{"compound": "Sc5Sn3/diamond(111) interface", "method": "ML-r²SCAN", "interfacial energy per unit area (γ_int) [J m-2]": 2.72}